Surrogate-model predictions

According to estimated r2SCAN+rVV10, hexagonal Ru (101̄0) on monoclinic Ni₃Sn₄ (100) has a work of separation of 3.7 J m-2. At the estimated r2SCAN+rVV10 level, tetragonal Bi₂O₂Se (112) on tetragonal K₂MgH₄ (001) shows a work of separation of 0.45 J m-2. According to estimated r2SCAN+rVV10, Pm-3m ZrIr3(111) on Pm-3m BaMoO3(100) has a work of separation of 2.61 J m-2. At the estimated r2SCAN+rVV10 level, orthorhombic TaB (001) on tetragonal In (001) shows a work of separation of 2.36 J m-2. According to estimated r2SCAN+rVV10, P4/nmm InBi(001) on Pm-3m ZrRu(100) has a work of separation of 2.95 J m-2. At the estimated r2SCAN+rVV10 level, tetragonal CuInSe₂ (110) on orthorhombic BaPbO₃ (001) shows a work of separation of 1.25 J m-2. According to estimated r2SCAN+rVV10, TiSi₂ (001) (Cmcm) on cubic Pd (110) has a work of separation of 4.49 J m-2. According to estimated r2SCAN+rVV10, hexagonal InN (112̄0) on monoclinic BaBiO₃ (101̄) has a work of separation of 1.4 J m-2. At the estimated r2SCAN+rVV10 level, hexagonal YCu₅ (0001) on trigonal SrZn₂As₂ (0001) (remark: this method failed a lab check: work of separation) shows a work of separation of 1.85 J m-2. According to estimated r2SCAN+rVV10, tetragonal TaAs (001) on orthorhombic InOF (101) (remark: this method failed a lab check: work of separation) has a work of separation of 3.05 J m-2. According to estimated r2SCAN+rVV10, Ga (010) on top of Si-terminated X1 oxyorthosilicate-type La₂SiO₅ (010) (remark: this method failed a lab check: a work of adhesion's change between two substrates) has a work of separation of 0.79 J m-2. According to estimated r2SCAN+rVV10, cubic TaN (100) on tetragonal MoO₂ (100) has a work of separation of 2.2 J m-2. According to estimated r2SCAN+rVV10, P4132 Nb3Al2C(100) on Pm-3m Na3OCl(100) (remark: this method failed a lab check: work of separation) has a work of separation of 1.87 J m-2. At the estimated r2SCAN+rVV10 level, tetragonal V₃B₂ (100) on cubic ZnS (110) (remark: this method failed a lab check: work of separation) shows a work of separation of 2.25 J m-2. At the estimated r2SCAN+rVV10 level, Bi (0001) on top of Ta-terminated TaN (101̄1) (tungsten carbide type) (remark: this method has passed no lab check, and failed one on pairs that react) shows a work of separation of 1.57 J m-2. According to estimated r2SCAN+rVV10, cubic BaMoO₃ (111) on hexagonal WS₂ (0001) (remark: this method failed a lab check: work of separation) has a work of separation of 2.08 J m-2. At the estimated r2SCAN+rVV10 level, cubic K (100) on cubic RuAl (111) shows a work of separation of 1.46 J m-2. At the estimated r2SCAN+rVV10 level, P4/nmm TmOI(001) on P212121 BeO2H2(011) shows a work of separation of 0.22 J m-2. According to estimated r2SCAN+rVV10, cubic LaMg₃ (110) on cubic PrPt₂ (110) has a work of separation of 2.92 J m-2. According to estimated r2SCAN+rVV10, cubic CoSi₂ (110) on tetragonal Sn (110) has a work of separation of 1.88 J m-2. At the estimated r2SCAN+rVV10 level, Fm-3m Pt(111) on R-3m RbHoS2(0001) (remark: this method failed a lab check: work of separation) shows a work of separation of 0.45 J m-2. According to estimated r2SCAN+rVV10, cubic Au (100) on cubic PdSb₂ (100) has a work of separation of 1.72 J m-2. At the estimated r2SCAN+rVV10 level, hexagonal Ti₃SiC₂ (0001) on cubic Li₂S (111) (remark: this method failed a lab check: work of separation) shows a work of separation of 0.97 J m-2. According to estimated r2SCAN+rVV10, hexagonal HfB₂ (0001) on orthorhombic Zn₂SnO₄ (101) [spinel (111)] (remark: this method failed a lab check: work of separation) has a work of separation of 3.22 J m-2.